interface between a-Ta<sub>0.7</sub>Si<sub>0.3</sub>O<sub>2.35</sub> and InAlAs<sub>2</sub>
functional: ML-r2SCAN with hybrid band edges
remark: a learned potential made the glass; this method failed a lab check
conduction band offset (insulator relative to the semiconductor): 1.08 eV

Mn5Ge3 on Ga2AsP(001)
functional: ML-r2SCAN
interfacial energy per unit area (γ<sub>int</sub>): 2.18 J/m²

La<sub>6</sub>GaSi<sub>2</sub> (lanthanum gallium silicide) [#189]
functional: ML-r2SCAN+rVV10
predicted bandgap energy: 0.00 eV

YGe<sub>3</sub> (yttrium germanide) [#143]
functional: ML-r2SCAN, quasi-harmonic to first order
r2SCAN-calculated average linear thermal expansivity at T = 300 K: 14.5 10⁻⁶/K